Ca2TiAuN in P4/mmm by ML-r²SCAN => unscreened Drude plasma energy 2.84 eV
Sc7TiCuSi15Ru21 in P-3m1 by ML-r²SCAN => unscreened Drude plasma energy 2.62 eV